This document contains no calculations or measurements, only machine-learned estimates of what each named method would give. Some random noise has been added.

Q: What is the estimated HSE06 neutral-state binding energy for the nearest-neighbour configuration of a single Sc interstitial and an extra H atom between lattice sites in Si? A: 1.3 eV.
The predicted incremental interstitial binding energy for the complex formed when one Fe atom in an interstitial position joins a vacancy with four Be on neighbouring lattice sites in germanium (remark: all defects neutral), using estimated HSE06, is 2.1 eV.
Density functional theory with estimated HSE06 puts the neutral-state binding energy for the nearest-neighbour pair of Ge on the Si sublattice and one Au atom in place of a host Si atom in silicon at 0.12 eV.
The pair stabilization energy (energy saved by combining two neutral defects into a neutral complex) for SiGe (F-43m) with the Sr_Ge substitutional defect sitting right next to Pt on the Ge sublattice, according to estimated HSE06, is 0.9 eV.
The estimated HSE06 data give the trapping energy (energy released when the neutral cluster binds one more neutral interstitial) for the complex formed when one W atom in an interstitial position joins a vacancy whose nearest neighbours include one Bi in Ge as 2.58 eV.
Using estimated HSE06, we find that the neutral complex binding energy for the first-neighbour pair formed by one Li atom in an interstitial position and an extra Cr atom between lattice sites in Ge is 1.0 eV.
Applied to a vacancy decorated with one S and three As on adjacent substitutional sites in Si (Fd-3m), estimated HSE06 gives the total binding energy (energy released on assembling the neutral cluster from isolated neutral defects) as 8.3 eV.
The entry for Hf at a site normally held by Si adjacent to an interstitial H atom in Si records the estimated HSE06 pair stabilization energy (energy saved by combining two neutral defects into a neutral complex) as about 0.5 eV.
Estimated HSE06 puts the pair binding energy (neutral charge states, negative if unbound) for the Sr-on-Ge substitution and substitutional Y on the Ge site on neighbouring sites in Ge (Fd-3m) at 2.3 eV.
As for Pt at an interstitial site immediately neighbouring Ag on the Si sublattice in silicon, the binding energy (energy released when two neutral defects form a neutral pair) with estimated HSE06 comes out at 1.32 eV.
In the case of germanium with the Au_Ge substitutional defect sitting right next to a single Mn interstitial, the pairing energy (isolated neutral defects minus neutral pair, positive if bound) from estimated HSE06 is about 1.70 eV.
